Properties predicted by machine learning for known or invented materials (not calculations).

We ran ML-r2SCAN on Al2Pd2Sr [P4/nmm] and found that its unscreened Drude plasma energy is 4.99 eV.
We ran ML-r2SCAN on LaTaCuSi [P4/nmm] and found that its unscreened Drude plasma energy is 3.24 eV.
We ran ML-r2SCAN on Ag5La6Pt [Cmmm] and found that its unscreened Drude plasma energy is 3.97 eV.
When ScTaCuZn [F-43m] is calculated with ML-r2SCAN, the unscreened Drude plasma energy is 3.17 eV.